At the ML-PBEsol level, the Sc9In2Se9S2 (023) surface (Cmcm) shows an electron work function of 3.7 eV.